Estimated by a model fitted to DFT

[surrogate HSE06] Hf0.5Zr0.5O2 in hafnia's polar orthorhombic form, with Hf and Zr in alternate (001) planes, Mg_Hf-Re_Hf complex (remark: shallow levels aren't counted): thermodynamic -2/-3 level above the valence band = 4.85 eV